# ML estimates for materials that may not exist (not calculations)

Crystal, Space group, Functional, Mean electron mass [m_e]
Rb5DyO4, Pbca, ML-r²SCAN, 0.49
CaInIO6, P1, ML-r²SCAN, 0.50
SrMgO2, P-3m1, "ML-HSE06 with spin-orbit coupling where it matters, over all directions", 0.42
Sn4SeS3, Pm, ML-r²SCAN+rVV10, 0.30
CsInHfF6, P312, ML-r²SCAN, 0.95
Sr2K2ZrS5, C2/m, ML-r²SCAN, 0.77
Zn2HfGeAs4, I-4, ML-r²SCAN+rVV10, 0.46
HfMoO5, Pbcn, ML-r²SCAN+rVV10, 1.11
Ba3Si(SO4)2(OH)6·3H2O, P63/mmc, ML-r²SCAN, 0.55
AgCoGaO6, P31c, ML-r²SCAN+U, 3.2
K3Rb3LiAtO8, Pca21, ML-r²SCAN, 1.29
CaB4S7, Pmn21, ML-r²SCAN, 0.75